Machine-learning estimates, not calculations

alpha-aluminum(III) oxide (R-3c), Zr substitutional on Al neighboring interstitial Cr
functional: ML-estimated HSE06
Eb for Zr_Al (q = -1) + Cr_i (q = 0) -> (Zr_Al-Cr_i) (q = -1) (> 0 is attractive): 1.71 eV